Output of a DFT surrogate for known or invented materials (not calculations).

When monoclinic Al4 O8 Sn1 [C2/m] is calculated with ML-DD-RSH-CAM with spin-orbit coupling, the predicted band gap is 7.53 eV. We ran an ML model of a dielectric-dependent hybrid with spin–orbit coupling on a La0.5Y0.5InO3/PbHf0.75Ti0.25O3 heterostructure grown on Sr0.5Ca0.5HfO3(001) (remark: this method failed a lab check) and found that its hole barrier from the first layer into the second is -0.74 eV. We ran an ML model of a dielectric-dependent hybrid with spin–orbit coupling on a Sr0.5Ca0.5HfO3/La0.5Bi0.5LuO3 heterostructure grown on NdScO3(001) (remark: this method failed a lab check) and found that its electron barrier from the first layer into the second is -1.17 eV. We ran ML-HSE06 on rhombohedral Bi1 F6 Ga1 [R-3] and found that its predicted band gap is 6.35 eV. We ran ML-HSE06 with spin–orbit coupling on Al0.25Ga0.75As/AlSb on GaAs(001) (remark: this method failed a lab check) and found that its hole barrier from the first layer into the second is -0.86 eV. We ran ML-r2SCAN on the (112) surface of tetragonal Ge2 Mg2 Sm1 [P4/nmm] and found that its adsorption energy of O by r2SCAN is -1.65 eV. We ran ML-HSE06 on the (010) surface of sinoite (Si2ON2) (from the bulk band edges) and found that its ionization energy is 7.87 eV. When the (001) surface of BNH2 [Pmma] (from the bulk band edges) is calculated with ML-r2SCAN, the ionization energy is 5.14 eV. We ran ML-r2SCAN on hexagonal Ba1 O6 Sr1 V2 [P63/mmc] and found that its energy of formation is -2.96 eV/atom. We ran ML-r2SCAN on the (110) surface of tetragonal Al4 Ca1 Rh2 [P42/mnm] and found that its work function is 3.90 eV. We ran ML-r2SCAN+rVV10 with HSE06 band edges on Pna21 CdP2(100) on Fd-3m ZnAl2S4(110) and found that its valence offset (film less substrate) is 1.65 eV. When monoclinic Ca1 Cl6 Ru1 [C2/m] is calculated with ML-r2SCAN+rVV10, the hole mass is 6.2 m_e. When hexagonal La2 Sr1 Y6 [P6/mmm] is calculated with ML-r2SCAN, the predicted band gap is 0.00 eV. When Te vacancy migration in orthorhombic Sc1 Te3 Y1 [Ibca] (ion charge: -2, path: the easiest) is calculated with ML-HSE06 on a learned potential's paths, the migration barrier is 1.50 eV. When triclinic ordered CaSe0.75S0.25 [P-1] is calculated with ML-DD-r2SCANH with spin-orbit coupling, the predicted band gap is 3.75 eV. We ran an ML model of a dielectric-dependent hybrid with spin–orbit coupling on a LaScO3/La0.5Bi0.5LuO3 heterostructure grown on La0.5Bi0.5Al0.25Sc0.75O3(001) (remark: this method failed a lab check) and found that its electron barrier from the first layer into the second is -1.38 eV. We ran ML-r2SCAN+rVV10 with HSE06 band edges on the t-ZrO2(001)/Ta3N5(001) interface and found that its valence offset (film less substrate) is -2.41 eV. We ran ML-r2SCAN+rVV10 on the (103) surface of K4Ru2OBr10 [I4/mmm] and found that its surface energy is 0.25 J/m2. We ran ML-r2SCAN+rVV10 on C22H30NiSe4 [P-1] and found that its predicted band gap is 1.17 eV. We ran ML-r2SCAN on tetragonal Al3 Ga1 La1 [I4mm] and found that its energy of formation is -0.47 eV/atom. When orthorhombic O5 Sb2 [P212121] is calculated with ML-r2SCAN, the static permittivity is 10.5. When melt-quenched amorphous In-Y-Sn-O (cation ratio In:Y:Sn = 55:34:11) is calculated with ML-r2SCAN+rVV10 (remark: a learned potential made the glass), the density is 6.26 g/cm³. We ran ML-HSE06 on orthorhombic Li1 Mg1 Pa1 S4 [Imma] and found that its electronic permittivity is 5.07. When the LaCuOS(001)/cubic ZnS(110) interface is calculated with ML-r2SCAN+rVV10 with HSE06 band edges, the valence offset (film less substrate) is 1.40 eV.